Approximate values from a learned model for real and hypothetical materials.

We ran an ML model of a learned potential on amorphous Al8Ga8Ge26S52Sb6 and found that its dens. is 3.45 g/cm^3. We ran ML-r2SCAN+rVV10 with HSE06 band edges on NiAl(110) in contact with α-cristobalite-structured SiO2(001) and found that its n-type SBH is 3.21 eV.